formula; symmetry; theory; estimated minimum vertical band gap in the presence of SOC [eV]
Na2AgP2O7; #166; ML-hybrid DFT (HSE06); 1.84
K2AgCeCl8; #2; ML-hybrid DFT (HSE06); 1.65
Sc2HgS4; Fd-3m; ML-hybrid DFT (HSE06); 1.10
SnGa2O4; #14; ML-DFT (r2SCAN); 3.10
Cs2BaPoSe; P21/m; ML-r2SCAN+rVV10; 1.76
Ba3La2WO9; Immm; ML-hybrid DFT (HSE06); 3.87
W2Sb2O11; #166; ML-hybrid DFT (HSE06); 4.18
MgHfF6; #148; ML-DFT (r2SCAN); 8.03
Ba4AsPO; I4mm; ML-r2SCAN+rVV10; 0.83
Ge8Ac6OF32; #148; ML-hybrid DFT (HSE06); 5.45
SrTaAs5Rh2O19; #2; ML-GW (G₀W₀@r2SCAN); 3.85
CsCuAu2Se2; #12; ML-hybrid DFT (HSE06); 2.27